Estimates, from a fitted model

# ML-estimated polycrystalline bulk modulus [GPa]; ML-estimated Debye temperature θ_D [kelvin]; ML-estimated average volume per atom [Å³ per atom]
CeS2P2 is 56, 310, 21.5
CuPtI6 is 18, 130, 34.7
BaNi(CO3)2 is 72, 390, 11.96
VIn9Ni3O5 is 90, 260, 16.72
Ho0.75Sr0.25CuO3 is 170, 490, 11.26
Al0.64Ga0.36PO4 is 34, 460, 13.05
NaV(TiO3)2 is 140, 580, 10.86
RhN is 290, 460, 10.16
Zr2.44Ni2Sn0.56 is 130, 310, 17.56
SnSb2O4 is 45, 260, 16.56
CoBPdRu is 250, 370, 11.34
Ga5Se6 is 41, 230, 24.4
ZnCS3 is 29, 270, 19.49
Sm2ZnO4 is 130, 380, 14.69
MoFe is 250, 430, 13.24
EuCd0.34Zn0.66Sn is 43, 220, 26.7